# Estimates from a network trained on simulations for possibly hypothetical materials (not simulated directly)

Task: estimate the ML-r2SCAN result for YCoB₄ (space group Pbam, orthorhombic).
Answer: hydrostatic bulk modulus 204 GPa

Q: What does ML-r2SCAN give for SrHf₆Zn₆Cr₃Ga (space group I4mm, tetragonal)?
A: The hydrostatic bulk modulus is 88 GPa.

Task: estimate the ML-r2SCAN result for FeRh₆Sn (space group P4/mmm, tetragonal).
Answer: hydrostatic bulk modulus 232 GPa

Task: estimate the ML-r2SCAN result for SrLi₈Ca₃Mg₄ (space group R-3m, rhombohedral).
Answer: hydrostatic bulk modulus 20 GPa

Task: estimate the ML-r2SCAN result for terbium phosphate (TbPO₄) (space group Pnma, orthorhombic).
Answer: hydrostatic bulk modulus 124 GPa

Q: What does ML-r2SCAN give for TiTaMo4 (space group Cmmm)?
A: The hydrostatic bulk modulus is 233 GPa.

Task: estimate the ML-r2SCAN result for Ba3MgPdO6 (space group R-3c).
Answer: hydrostatic bulk modulus 104 GPa

Task: estimate the ML-r²SCAN+rVV10 result for KCeThTi₉Te₂₂ (space group P1, triclinic).
Answer: hydrostatic bulk modulus 21 GPa

Task: estimate the ML-r2SCAN result for Hf₂Sc₅AlIn₃IrOs₃ (space group P4mm, tetragonal).
Answer: hydrostatic bulk modulus 124 GPa

Task: estimate the ML-r²SCAN+U result for BaCoF₄ (space group P1, triclinic).
Answer: hydrostatic bulk modulus 58 GPa

Task: estimate the ML-r²SCAN+rVV10 result for In₆AgSe₂S (space group P1, triclinic).
Answer: hydrostatic bulk modulus 34 GPa

Q: What does ML-r2SCAN give for GdCo2Ni2B (space group Cmm2)?
A: The hydrostatic bulk modulus is 162 GPa.

Task: estimate the ML-r2SCAN result for SrInScSe₃ (space group Cm, monoclinic).
Answer: hydrostatic bulk modulus 38 GPa

Q: What does ML-r2SCAN give for Sr₃Bi₂TiO₉ (space group P-3m1, trigonal)?
A: The hydrostatic bulk modulus is 141 GPa.

Task: estimate the ML-r2SCAN result for TiPd₄Ag₃ (space group I4/mmm, tetragonal).
Answer: hydrostatic bulk modulus 147 GPa

Q: What does ML-r2SCAN give for RhAuZn₂ (space group Pmmm, orthorhombic)?
A: The hydrostatic bulk modulus is 167 GPa.

Task: estimate the ML-r2SCAN result for Zr4NbN5 (space group I4/mmm).
Answer: hydrostatic bulk modulus 272 GPa

Task: estimate the ML-r²SCAN+rVV10 result for C₁₆H₁₄Br₂N₂O₂ (space group P2₁/c, monoclinic).
Answer: hydrostatic bulk modulus 12 GPa

Task: estimate the ML-r2SCAN result for KBi(SO4)2 (space group P-1).
Answer: hydrostatic bulk modulus 37 GPa

Task: estimate the ML-r2SCAN result for Ca₂Ge₃RhBa₄ (space group P-4m2, tetragonal).
Answer: hydrostatic bulk modulus 31 GPa

Task: estimate the ML-r²SCAN+rVV10 result for C₂₂H₂₂CoN₈O₆Cr₂ (space group P-1, triclinic).
Answer: hydrostatic bulk modulus 15 GPa

Q: What does ML-r2SCAN give for GeW₂O₆ (space group C2/c, monoclinic)?
A: The hydrostatic bulk modulus is 126 GPa.

Task: estimate the ML-r2SCAN result for Y₃Ba₂PtIn₃ (space group P-62m, hexagonal).
Answer: hydrostatic bulk modulus 44 GPa

Task: estimate the ML-r2SCAN result for GeV₃OS₄ (space group P2, monoclinic).
Answer: hydrostatic bulk modulus 56 GPa